Q: What does ML-HSE06 hybrid DFT give for a (010)-oriented MgB2C2 surface (Pnnm) (from the bulk band edges)?
A: The electron affinity is 0.62 eV.

Task: estimate the ML-r2SCAN meta-GGA result for Ac2Zn3SbRh3Au (P-6).
Answer: cohesive energy with spin-orbit coupling 3.99 eV/atom